Q: What does ML-r2SCAN give for Na4VO4(OH) (Pnma)?
A: The mh* (DOS) is 17 m_0.

Task: estimate the ML-r2SCAN+rVV10 result for HgSn (R-3m).
Answer: total magnetic moment per atom 0.00 Bohr magnetons per atom